Compound; Functional; Remark; Result
In0.1875Al0.375Ga0.4375As/In0.5625Al0.3125Ga0.125As heterojunction, (001) orientation, at the in-plane lattice constant of GaSb; ML-HSE06 + SOC; this method failed a lab check; valence band lineup (In0.1875Al0.375Ga0.4375As measured from In0.5625Al0.3125Ga0.125As) 0.12 eV
Al0.375Ga0.625N/In0.3125Al0.6875N on Al0.25Ga0.75N(10−10); ML-HSE06 + SOC; this method failed a lab check; valence band lineup (Al0.375Ga0.625N measured from In0.3125Al0.6875N) -0.22 eV
In0.5Al0.3125Ga0.1875As/ZnSe0.5625S0.4375 heterojunction, (110) orientation, at the in-plane lattice constant of GaAs; ML-HSE06 + SOC; this method failed a lab check; valence band lineup (In0.5Al0.3125Ga0.1875As measured from ZnS0.4375Se0.5625) 1.20 eV
GaP/GaAs heterojunction, (001) orientation, at the in-plane lattice constant of Al0.1875Ga0.8125P; ML-HSE06 + SOC; this method failed a lab check; valence band lineup (GaP measured from GaAs) -0.72 eV
In0.8125Al0.1875P/In0.9375Ga0.0625As0.375P0.625 on InP(001); ML-HSE06 + SOC; this method failed a lab check; valence band lineup (In0.8125Al0.1875P measured from In0.9375Ga0.0625As0.375P0.625) -0.27 eV
In0.5625Al0.1875Ga0.25As/In0.25Al0.375Ga0.375As on In0.25Al0.75As(001); ML-HSE06 + SOC; this method failed a lab check; valence band lineup (In0.5625Al0.1875Ga0.25As measured from In0.25Al0.375Ga0.375As) 0.17 eV
In0.625Ga0.375As0.875Sb0.125/InP heterojunction, (001) orientation, at the in-plane lattice constant of GaSb; ML-HSE06 + SOC; this method failed a lab check; valence band lineup (In0.625Ga0.375As0.875Sb0.125 measured from InP) 0.43 eV
AlSb0.625As0.375/Al0.1875In0.8125As heterojunction, (001) orientation, at the in-plane lattice constant of Al0.9375Ga0.0625Sb; ML-HSE06 + SOC; this method failed a lab check; valence band lineup (AlAs0.375Sb0.625 measured from In0.8125Al0.1875As) 0.10 eV
In0.5625Ga0.4375As0.875P0.125/MgS on In0.375Ga0.625As(001); ML-HSE06 + SOC; this method failed a lab check; valence band lineup (In0.5625Ga0.4375As0.875P0.125 measured from MgS) 2.31 eV
Ge0.25Si0.75/Ge0.5Si0.5 heterojunction, (110) orientation, at the in-plane lattice constant of Zn0.625Cd0.375S0.125Se0.875; ML-HSE06 + SOC; this method failed a lab check; valence band lineup (Si0.75Ge0.25 measured from Si0.5Ge0.5) -0.14 eV
Hg0.25Cd0.75S0.8125Se0.1875/InAs0.4375P0.5625 on GaSb(001); ML-HSE06 + SOC; this method failed a lab check; valence band lineup (Hg0.25Cd0.75S0.8125Se0.1875 measured from InAs0.4375P0.5625) -0.67 eV
Ga0.8125Al0.1875N/Ga0.625In0.375N heterojunction, (0001) orientation, at the in-plane lattice constant of In0.1875Ga0.8125N; ML-HSE06 + SOC; this method failed a lab check; valence band lineup (Al0.1875Ga0.8125N measured from In0.375Ga0.625N) -0.33 eV